Machine-learning estimates, not calculations

## monoclinic hafnium(IV) oxide, B_Hf–N_i pair
ML-HSE06 results
remark: shallow levels aren't counted
transition level above valence band (+2/+1): 1.67 eV